Properties predicted by machine learning for possibly hypothetical materials (not calculations).

| crystal | functional | remark | result |
|---|---|---|---|
| amorphous Si22S9Se69 | ML-HSE | a learned potential made the glass | estimated bandgap without tail states 2.75 eV |
| a-Si0.51La0.4Ti0.09O1.243N0.371 | ML-r²SCAN | a learned potential made the glass | estimated gap with tail states 2.70 eV |
| a-Ge0.8Al0.2O1.093N0.538 | ML-HSE | a learned potential made the glass | estimated gap with tail states 3.61 eV |
| a-Ge33As21Te36Se10 | ML-r2SCAN+D3 | a learned potential made the glass | estimated bandgap without tail states 1.06 eV |
| a-(GeO2)0.612(Y2O3)0.176(SrO)0.212 | ML-HSE | a learned potential made the glass | estimated gap with tail states 4.84 eV |
| a-Ga5Si8Te28Se59 | ML-r2SCAN+D3 | a learned potential made the glass | estimated bandgap without tail states 1.23 eV |
| amorphous La47Sc23Si21Ta9 oxide | ML-HSE | a learned potential made the glass | estimated gap with tail states 5.34 eV |
| a-Ti0.61Si0.39O1.128N0.581 | ML-r²SCAN | a learned potential made the glass | estimated gap with tail states 1.94 eV |
| a-Sb26Te21Se12S41 | ML-HSE | a learned potential made the glass | estimated bandgap without tail states 1.54 eV |
| a-Ga18Se44S38 | ML-HSE | a learned potential made the glass | estimated bandgap without tail states 1.92 eV |
| a-Ga6As43Te6Se45 | ML-r2SCAN+D3 | a learned potential made the glass | estimated bandgap without tail states 1.50 eV |
| a-Ta0.48Si0.41Al0.11O1.509N0.451 | ML-r²SCAN | a learned potential made the glass | estimated gap with tail states 2.66 eV |